Approximate values: calculated results with some random noise added.

The approximate r2SCAN+rVV10 with HSE06 band edges data give the conduction-band edge of Ca3PN above that of RbCl for the Ca3PN (100)/RbCl (100) interface as 0.68 eV.
Density functional theory with approximate r2SCAN+rVV10 with HSE06 band edges puts the conduction-band edge of SrMg2Sb2 above that of ZnSiAs2 for the SrMg2Sb2 (0001)/ZnSiAs2 (110) interface at about -0.1 eV.
For the conduction-band edge of Ca2PI above that of YNiBi of the Ca2PI (10-14)/YNiBi (110) interface, approximate r2SCAN+rVV10 with HSE06 band edges yields about 0.7 eV.
Based on approximate r2SCAN+rVV10 with HSE06 band edges, the conduction-band edge of CaO2H2 above that of BaNiF6 for the CaO2H2 (0001)/BaNiF6 (11-20) interface is estimated at about 4.32 eV.
Approximate r2SCAN+rVV10 with HSE06 band edges | Pnma GdGaO3(100) on Ia-3 Ho2O3(110) (remark: 4f levels left out) | conduction-band edge of GdGaO3 above that of Ho2O3 | -0.7 eV
Approximate r2SCAN+rVV10 with HSE06 band edges conduction-band edge of Al2O3 above that of SrMoO4 for the rhombohedral Al2O3 (01-12)/SrMoO4 (101) interface: about 3.39 eV.
What does approximate r2SCAN+rVV10 with HSE06 band edges give for the conduction-band edge of CaF2 above that of SrMg2Sb2 of the CaF2 (110)/SrMg2Sb2 (10-11) interface? about 1.18 eV.
With approximate r2SCAN+rVV10 with HSE06 band edges, the conduction-band edge of GeTe above that of RbErO2 for the rhombohedral GeTe (11-20)/RbErO2 (10-14) interface (remark: 4f levels left out) is -2.7 eV.
Result for the Cu2HgGeS4 (001)/SrTiO3 (100) interface, approximate r2SCAN+rVV10 with HSE06 band edges level, conduction-band edge of Cu2HgGeS4 above that of SrTiO3: about -0.7 eV.
The approximate r2SCAN+rVV10 with HSE06 band edges data give the conduction-band edge of As2Te3 above that of MoSe2 for the As2Te3 (100)/MoSe2 (0001) interface as -0.3 eV.
For the conduction-band edge of BaTiO3 above that of ZrO2 of the tetragonal BaTiO3 (100)/t-ZrO2 (001) interface, approximate r2SCAN+rVV10 with HSE06 band edges yields about -1.04 eV.
Approximate r2SCAN+rVV10 with HSE06 band edges | the AlN (0001)B/cubic GaN (111)A interface | conduction-band edge of AlN above that of GaN | 1.5 eV
The value we adopt for the approximate r2SCAN+rVV10 with HSE06 band edges conduction-band edge of CdSe above that of BaSiF6 of P63mc CdSe(11-20) on R-3m BaSiF6(10-10) is -3.8 eV.
The short answer is that the approximate r2SCAN+rVV10 with HSE06 band edges conduction-band edge of ZnSnP2 above that of La2TiO5 for the ZnSnP2 (110)/La2TiO5 (001) interface is -0.4 eV.
The approximate r2SCAN+rVV10 with HSE06 band edges conduction-band edge of GaN above that of K2O for the cubic GaN (110)/K2O (110) interface is about 0.2 eV.
Here the conduction-band edge of MnSe above that of CdP2 for Fm-3m MnSe(100) on Pna21 CdP2(100) is given by approximate r2SCAN+rVV10 with HSE06 band edges as about 0.20 eV.
